Approximate values from a learned model for known or invented materials (not simulated directly).

- MgZn2Co8Pt5 (#8): ML-r²SCAN interband contribution to ε2 at 1 eV 47.1